crystal, symmetry, case, functional, ionization potential [eV]
Fr2CaAt4, "I4/mmm, tetragonal", (1 1 0) facet, ML-r2SCAN+rVV10, 5.63
Ba2NiMoO6, "Fm-3m, cubic", (2 1 1) facet, ML-r2SCAN+U+rVV10, 5.34
Al2CS, "R-3m, rhombohedral", (01-18) facet, ML-r²SCAN, 5.30
Ra2ZnF6, "I4/mmm, tetragonal", (0 0 1) facet, ML-r2SCAN+rVV10, 6.31
Na2Mg2O3, "R-3m, rhombohedral", (0001) facet, ML-r²SCAN, 2.05
Rb5La3Y2Ta10O35, "P21/c, monoclinic", (1 1 -1) facet, ML-GGA-PBEsol, 5.36
Ti3Ni4As4, I-42m, (112) surface, ML-r²SCAN, 4.61
CsKC2, Pnma, (011) surface, ML-r²SCAN, 3.43
Ba6Li2Ca3Cd2Bi6Sb2, "P-1, triclinic", (1 0 0) facet, ML-GGA-PBEsol, 3.33
YTi2O5, Cmc21, (112) surface, ML-r²SCAN, 3.25
barium magnesium tetrafluoride, "Cmcm, orthorhombic", (0 1 0) facet, ML-r²SCAN, 8.62
Na2ZnSn2Pt2Se8, "C2, monoclinic", (1 0 0) facet, ML-r2SCAN+rVV10, 5.12
CrSbSe, "P21/c, monoclinic", (0 1 1) facet, ML-r²SCAN, 4.90
Ba2Tl2In3Ga3S15, "P3121, trigonal", (01-12) facet, ML-r2SCAN+U+rVV10, 5.55
Rb2PtO2, "Immm, orthorhombic", (1 0 1) facet, ML-r²SCAN, 1.53
HgZn4Se5, "I-4, tetragonal", (2 1 0) facet, ML-r2SCAN+rVV10, 5.88